Estimated by a model fitted to DFT

{"formula": "Cmcm SrSn(010) on I-42d ZnSiAs2(110)", "xc": "ML-predicted r2SCAN+rVV10", "remark": "this method failed a lab check: work of separation", "work of separation [J m-2]": 0.9}
{"formula": "ZrS2(0001) (P-3m1) with a Bi2Te3(0001) (R-3m) overlayer", "xc": "ML-predicted r2SCAN+rVV10", "work of separation [J m-2]": 0.26}
{"formula": "P21/c Ag2SiS3(001) on F-43m YNiBi(100)", "xc": "ML-predicted r2SCAN+rVV10", "work of separation [J m-2]": 1.64}
{"formula": "Nb4AlC3(0001) (P63/mmc) with a Pt3Ge(112) (I4/mcm) overlayer", "xc": "ML-predicted r2SCAN+rVV10", "work of separation [J m-2]": 4.77}
{"formula": "P63/mmc V2AlC(0001) on Fm-3m NdSe(100)", "xc": "ML-predicted r2SCAN+rVV10", "work of separation [J m-2]": 2.38}
{"formula": "Pd4Se(100) (P-421c) with a CoPt(101) (P4/mmm) overlayer", "xc": "ML-predicted r2SCAN+rVV10", "work of separation [J m-2]": 3.17}
{"formula": "NiB(010) (Cmcm) with a Ni3Se2(01-12) (R32) overlayer", "xc": "ML-predicted r2SCAN+rVV10", "work of separation [J m-2]": 1.1}
{"formula": "Ru(0001) (P63/mmc) with a Hf(0001) (P63/mmc) overlayer", "xc": "ML-predicted r2SCAN+rVV10", "work of separation [J m-2]": 5.42}
{"formula": "SrMoO4(001) (I41/a) with a ZnO(11-20) (P63mc) overlayer", "xc": "ML-predicted r2SCAN+rVV10", "work of separation [J m-2]": 1.21}
{"formula": "P4132 Mo3Al2C(110) on Fd-3m ScNi2(110)", "xc": "ML-predicted r2SCAN+rVV10", "work of separation [J m-2]": 4.66}
{"formula": "HfSe3(001) (P21/m) with a LiC(101) (Immm) overlayer", "xc": "ML-predicted r2SCAN+rVV10", "work of separation [J m-2]": 0.37}
{"formula": "GaSe(0001) (P-6m2) with a NiAs(10-10) (P63/mmc) overlayer", "xc": "ML-predicted r2SCAN+rVV10", "remark": "this method failed a lab check: work of separation", "work of separation [J m-2]": 0.24}
{"formula": "Pt6Si5(001) (P21/m) with a Ni(100) (Fm-3m) overlayer", "xc": "ML-predicted r2SCAN+rVV10", "work of separation [J m-2]": 4.61}
{"formula": "Au(100) (Fm-3m) with a Ni2Si(001) (Pnma) overlayer", "xc": "ML-predicted r2SCAN+rVV10", "work of separation [J m-2]": 2.97}
{"formula": "Hf(10-11) (P63/mmc) with a B13C2(0001) (R-3m) overlayer", "xc": "ML-predicted r2SCAN+rVV10", "work of separation [J m-2]": 5.04}
{"formula": "CuAu(001) (P4/mmm) with a ZrIr3(110) (Pm-3m) overlayer", "xc": "ML-predicted r2SCAN+rVV10", "work of separation [J m-2]": 4.64}